| compound | space group | theory | ω_p [eV] |
|---|---|---|---|
| HoFe2Si2 | I4/mmm | ML-r2SCAN meta-GGA | 4.10 |